Machine-learning estimates, not calculations

Calculations on γ-AgI(100) with a tetragonal RbN3(001) overlayer with ML-r2SCAN+rVV10 yield a work per unit area to separate the interface into two free surfaces of 0.64 J/m².

With ML-r2SCAN+rVV10, we obtain for Im-3m Cr(110) on P63mc CdSe(10-10) (remark: this method failed a lab check: work of separation) a work per unit area to separate the interface into two free surfaces of 1.53 J/m².

Calculations on cubic LaRh2(111) with a tetragonal NbPd3(001) overlayer with ML-r2SCAN+rVV10 yield a work per unit area to separate the interface into two free surfaces of 3.37 J/m².

Calculations on orthorhombic Pd3S(001) with a hexagonal Ti5Si3(10-11) overlayer with ML-r2SCAN+rVV10 yield a work per unit area to separate the interface into two free surfaces of 4.36 J/m².

Calculations on P63/mmc Sr(0001) on P63/mmc AuSn(10-10) with ML-r2SCAN+rVV10 yield a work per unit area to separate the interface into two free surfaces of 1.81 J/m².

Calculations on Ta(110) on Ga2O3(100) (β-gallia structure) with ML-r2SCAN+rVV10 (remark: this method failed a lab check: a work of adhesion's change between two substrates) yield a reversible work per unit area to separate the interface into two free surfaces of 2.09 J/m².

With ML-r2SCAN+rVV10, we obtain for hexagonal AlN(10-10) with a cubic Na2S(111) overlayer a work per unit area to separate the interface into two free surfaces of 0.87 J/m².

Calculations on hexagonal Be(0001) with a trigonal Sb2Te(0001) overlayer with ML-r2SCAN+rVV10 yield a work per unit area to separate the interface into two free surfaces of 0.79 J/m².

With ML-r2SCAN+rVV10, we obtain for rhombohedral RbErO2(0001) with an α-Pt2Si(101) overlayer (remark: this method failed a lab check: work of separation) a work per unit area to separate the interface into two free surfaces of 0.5 J/m².

Calculations on hexagonal Sr(0001) with a bcc Cs(110) overlayer with ML-r2SCAN+rVV10 yield a work per unit area to separate the interface into two free surfaces of 0.36 J/m².

Calculations on monoclinic Ga2Se3(010) with a hexagonal Hf5Al3N(10-10) overlayer with ML-r2SCAN+rVV10 (remark: this method failed a lab check: work of separation) yield a work per unit area to separate the interface into two free surfaces of 1.75 J/m².

Calculations on orthorhombic SrCaSn(100) with a cubic YZn(110) overlayer with ML-r2SCAN+rVV10 (remark: this method failed a lab check: work of separation) yield a work per unit area to separate the interface into two free surfaces of 1.31 J/m².

Calculations on Pmmn Cu3Ge(001) on I-42d SiO2(101) with ML-r2SCAN+rVV10 (remark: this method failed a lab check: work of separation) yield a work per unit area to separate the interface into two free surfaces of 1.64 J/m².

With ML-r2SCAN+rVV10, we obtain for cubic TiW(111) [bcc (111)] with a cubic V3Ge(111) overlayer a work per unit area to separate the interface into two free surfaces of 4.97 J/m².

With ML-r2SCAN+rVV10, we obtain for P63/mmc ZrNi3(10-10) on I4/mmm Th2N2Te(102) (remark: this method failed a lab check: work of separation) a work per unit area to separate the interface into two free surfaces of 2.05 J/m².

With ML-r2SCAN+rVV10, we obtain for tetragonal Sr2TiO4(001) with a cubic TbNiSb(100) overlayer a work per unit area to separate the interface into two free surfaces of 1.15 J/m².